A fitted model's guesses for materials that may not exist.

Q: What does ML-r²SCAN+rVV10 give for P21/m HfS3(001) on P2/c InTaO4(010) (remark: this method failed a lab check)?
A: The work of separation (WoS) is 0.4 J m⁻².

Task: estimate the ML-r²SCAN result for Na<sub>3</sub>Hf<sub>2</sub>AgTe<sub>2</sub>O<sub>12</sub> in No. 194.
Answer: hole mass 6 m_e

Task: estimate the ML-r²SCAN, quasi-harmonic to first order result for DyAsO4 in P21/c.
Answer: mean linear thermal expansion coefficient at 300 K from r2SCAN 7 ppm/°C

Task: estimate the ML-r²SCAN with HSE06 band edges result for the H interstitial in GeO<sub>2</sub> in No. 60 (under the most favorable growth conditions for the defect) (remark: further charges may be stable).
Answer: formation energy with the Fermi level at midgap 0.1 eV

Q: What does ML-r²SCAN give for a crystalline Ti<sub>3</sub>MoC<sub>4</sub>/a-Al<sub>2</sub>O<sub>3</sub> gate stack, with 2 O/nm² at the interface (remark: a learned potential made the glass; this method failed a lab check)?
A: The effective metal work function is 4.8 eV.

Q: What does ML-HSE give for GeOS in No. 5?
A: The predicted electronic band gap is 3.8 eV.

Q: What does an ML model of a dielectric-dependent hybrid + spin-orbit coupling give for the junction between SrTiO<sub>3</sub> and BaZr<sub>0.5</sub>Ti<sub>0.5</sub>O<sub>3</sub>, pseudomorphic on SrZr<sub>0.75</sub>Ge<sub>0.25</sub>O<sub>3</sub>(001) (remark: this method failed a lab check)?
A: The valence band offset of SrTiO<sub>3</sub> with respect to BaZr<sub>0.5</sub>Ti<sub>0.5</sub>O<sub>3</sub> is 0.4 eV.

Q: What does ML-r²SCAN give for the copper mercury lead selenide Cu<sub>2</sub>HgPbSe<sub>4</sub> in No. 121?
A: The average linear thermal expansion coefficient at 300 K is 9 ppm/°C.

Task: estimate the ML-r²SCAN result for Cu at infinite dilution in La in No. 194.
Answer: dissolution energy from the elemental solute 0.4 eV

Task: estimate the ML-r²SCAN+rVV10 result for CuZn(110) on Ta2O5(100) (B-type pentoxide structure) (remark: this method failed a lab check).
Answer: interfacial cleavage energy 0.7 J m⁻²

Task: estimate the ML-r²SCAN+rVV10 result for a WS<sub>2</sub> (0001)/4H SiC (0001)A stack (remark: this method failed a lab check).
Answer: work of separation (WoS) 0.8 J m⁻²

Task: estimate the ML-r²SCAN result for a neutral missing S atom in zinc manganese sulfide ZnMnS<sub>2</sub> in No. 160 (S-rich).
Answer: E<sub>f</sub> 3.9 eV

Q: What does ML-r²SCAN give for the (100) surface of YW2Mo in F-43m?
A: The work function Φ is 3.2 eV.

Q: What does ML-r²SCAN give for a (01-18)-oriented surface of Ca-Mg compound Ca<sub>5</sub>Mg<sub>2</sub> in No. 166?
A: The surface energy σ is 0.6 J m⁻².

Task: estimate the ML-GGA-PBEsol result for the indium oxide In<sub>6</sub>O in No. 162.
Answer: incompressibility 45 GPa

Task: estimate the ML-HSE result for a (22-1)-oriented surface of aluminum telluride Al<sub>2</sub>Te<sub>3</sub> in No. 9 (from the bulk band edges).
Answer: ionization potential (IP) 5.7 eV

Task: estimate the ML-r²SCAN result for the Fe-Ru-Hg compound Fe<sub>2</sub>RuHg in No. 132.
Answer: incompressibility 136 GPa

Task: estimate the ML-r²SCAN+rVV10 result for amorphous W47Si35Ca18 oxide (remark: a learned potential made the glass).
Answer: energy of formation ΔE<sub>f</sub> -2.6 eV atom⁻¹

Q: What does ML-r²SCAN+rVV10 give for the (11-20) surface of Sc5Fe2Ru8Sn2Si3 in R-3m?
A: The surface energy σ is 2.3 J m⁻².

Task: estimate the ML-HSE result for Al on Zn's site in Zn2Ge2SbAs3 in C2 (remark: further charges may be stable).
Answer: E(+/0) - E<sub>VBM</sub> 0.7 eV

Q: What does ML-r²SCAN+rVV10 give for a (210)-oriented surface of palladium zinc aluminum iodide Pd<sub>4</sub>ZnAlI in No. 123?
A: The surface energy σ is 1.0 J m⁻².

Q: What does ML-r²SCAN+rVV10 with HSE06 band edges give for Cmcm ZrSi2(021) on Fm-3m K2PtCl6(111) (remark: this method failed a lab check)?
A: The E<sub>c</sub> − E<sub>F</sub> at the interface is 0.5 eV.

Task: estimate the ML-r²SCAN result for CaZr on amorphous HfO2 (remark: a learned potential made the glass).
Answer: work of separation W<sub>sep</sub> without relaxation 3.0 J m⁻²

Task: estimate the ML-r²SCAN result for Ra<sub>3</sub>Sc<sub>2</sub>O<sub>5</sub>F<sub>2</sub> in No. 139.
Answer: ε<sub>inf</sub> 3.7